Rough figures, taken from calculations and perturbed at random

formula	case	functional	binding energy of the complex (energy cost of separating the pair) for Al_C⁻ + Si_C⁰ → (Al_C–Si_C)⁻ [eV]
cubic diamond (C)	defect pair of a substitutional silicon impurity and a substitutional aluminum impurity	approximate HSE06	-3.82